Q: What does ML-DFT (r2SCAN) give for intermetallic BaPtIn₆ (P4/mmm)?
A: The imaginary dielectric function ε_2 (interband only) at 1 eV is 28.4.

Q: What does ML-DFT (r2SCAN) give for Ti₆BON (P4₂nm)?
A: The imaginary dielectric function ε_2 (interband only) at 1 eV is 30.1.

Task: estimate the ML-DFT (r2SCAN) result for intermetallic Ir₅AuSn (P4/mmm).
Answer: imaginary dielectric function ε_2 (interband only) at 1 eV 62

Task: estimate the ML-DFT (r2SCAN) result for Sc5Ag6Bi (Cmmm).
Answer: imaginary dielectric function ε_2 (interband only) at 1 eV 24.8